Estimated by a model fitted to DFT

{"formula": "cubic TbHg(100) on a cubic SrZrO₃(100) substrate", "xc": "ML-predicted r²SCAN+rVV10", "remark": "this method failed a lab check: work of separation", "work of separation [J/m2]": 1.68}